Estimated by a model fitted to DFT

rock-salt KI (100) with a columbite CaNb2O6 (010) overlayer by estimated r2SCAN+rVV10 -> ideal work of separation 0.44 J/m²
K(110) on SiO2(0001) (quartz structure) by estimated r2SCAN+rVV10 (remark: this method failed a lab check: a work of adhesion's change between two substrates) -> ideal work of separation 0.43 J/m²
orthorhombic FeAl3Si2 (110) with a hexagonal Mg (0001) overlayer by estimated r2SCAN+rVV10 -> ideal work of separation 1.66 J/m²
Cmc21 BaMgF4(010) on R-3m KSmS2(10-14) by estimated r2SCAN+rVV10 -> ideal work of separation 0.68 J/m²
rhombohedral Bi2Te2Se (0001) with a trigonal BaMg2P2 (0001) overlayer by estimated r2SCAN+rVV10 -> ideal work of separation 0.55 J/m²
F-43m BeTe(111)A on P21 Te2O5(100) by estimated r2SCAN+rVV10 -> ideal work of separation 1.57 J/m²
orthorhombic ThS2 (100) with a cubic CaSe (100) overlayer by estimated r2SCAN+rVV10 -> ideal work of separation 0.34 J/m²
hexagonal Hf (10-11) with a bcc K (111) overlayer by estimated r2SCAN+rVV10 -> ideal work of separation 0.91 J/m²
Fd-3m LiZn(100) on Im-3m V(110) by estimated r2SCAN+rVV10 -> ideal work of separation 2.77 J/m²
monoclinic AlGa3N4 (010) [wurtzite (11-20)] with an α-BiTaO4 (010) overlayer by estimated r2SCAN+rVV10 -> ideal work of separation 1.34 J/m²
SiO2 (110) [I-42d] with a tetragonal Ta3B2 (100) overlayer by estimated r2SCAN+rVV10 (remark: this method failed a lab check: work of separation) -> ideal work of separation 2.3 J/m²
tetragonal ZrO2 (100) with a hexagonal Ru (10-10) overlayer by estimated r2SCAN+rVV10 (remark: this method failed a lab check: work of separation) -> ideal work of separation 1.82 J/m²
zinc-blende BeTe (110) with an orthorhombic MoO3 (100) overlayer by estimated r2SCAN+rVV10 -> ideal work of separation 0.79 J/m²
hexagonal BaAgP (0001) with a hexagonal Sc5Si3 (0001) overlayer by estimated r2SCAN+rVV10 (remark: this method failed a lab check: work of separation) -> ideal work of separation 1.69 J/m²
β′-NbRu (111) with a hexagonal WC (10-10) overlayer by estimated r2SCAN+rVV10 -> ideal work of separation 5.35 J/m²
hexagonal LaGa2 (0001) with a cubic PdCu3 (100) overlayer by estimated r2SCAN+rVV10 -> ideal work of separation 3.14 J/m²
hexagonal TiB2 (0001) with a hexagonal Re (0001) overlayer by estimated r2SCAN+rVV10 -> ideal work of separation 5.9 J/m²
α-Pt2Si (101) with a 413 MAX phase AlTi4N3 (0001) overlayer by estimated r2SCAN+rVV10 -> ideal work of separation 4.4 J/m²
hexagonal NbN (10-10) with a trigonal TiSe2 (0001) overlayer by estimated r2SCAN+rVV10 -> ideal work of separation 0.5 J/m²
MAX-phase Ti2AlN (0001) with a cubic LaRh2 (110) overlayer by estimated r2SCAN+rVV10 -> ideal work of separation 4.45 J/m²
tetragonal AgLaOS (001) with a hexagonal Mg (0001) overlayer by estimated r2SCAN+rVV10 (remark: this method failed a lab check: work of separation) -> ideal work of separation 1.8 J/m²
P-3m1 CaZn2As2(10-11) on Ima2 Ca2Al2O5(110) by estimated r2SCAN+rVV10 -> ideal work of separation 1.08 J/m²
tetragonal Ba4As2O (001) with an orthorhombic Co2Si (100) overlayer by estimated r2SCAN+rVV10 (remark: this method failed a lab check: work of separation) -> ideal work of separation 2.3 J/m²
Fm-3m HfN(100) on Fd-3m Bi2Ir2O7(110) by estimated r2SCAN+rVV10 -> ideal work of separation 4.13 J/m²
tetragonal TiAlN2 (001) [rock salt (100)] with an orthorhombic V2B3 (111) overlayer by estimated r2SCAN+rVV10 -> ideal work of separation 3.18 J/m²
Mo (110) on top of rock salt-type BaO (110) by estimated r2SCAN+rVV10 (remark: this method failed a lab check: a work of adhesion's change between two substrates) -> ideal work of separation 1.53 J/m²
I4/mcm Ta2Si(211) on Pm-3m LaB6(111) by estimated r2SCAN+rVV10 -> ideal work of separation 2.84 J/m²
rock-salt TbAs (100) with a bcc K (100) overlayer by estimated r2SCAN+rVV10 -> ideal work of separation 0.68 J/m²
fcc Ag (111) with an α2-Ti3Al (20-21) overlayer by estimated r2SCAN+rVV10 -> ideal work of separation 2.94 J/m²
orthorhombic Na2PtO2 (010) with a bcc Nb (110) overlayer by estimated r2SCAN+rVV10 (remark: this method failed a lab check: work of separation) -> ideal work of separation 1.65 J/m²
tetragonal SnO2 (101) with a trigonal TiSe2 (0001) overlayer by estimated r2SCAN+rVV10 (remark: this method failed a lab check: work of separation) -> ideal work of separation 0.34 J/m²
tetragonal Ba2ZnN2 (101) with an orthorhombic YGe (001) overlayer by estimated r2SCAN+rVV10 (remark: this method failed a lab check: work of separation) -> ideal work of separation 1.05 J/m²